Estimates, from a fitted model

# ML-estimated transverse sound velocity [km/s]; ML-estimated Debye temperature Θ_D [kelvins]
Er5Ti3Ni16As12 2.63, 336
Nb5Co2Te2 2.61, 304
RhSnTe3 1.63, 175
ZrSeSn 2.85, 335
K3NbS4 [Pnma, No. 62] 1.83, 203
Tm0.4Li0.6 1.62, 198
AsBi2Te 1.61, 161
NaBe0.2Cd0.8Sb 1.76, 191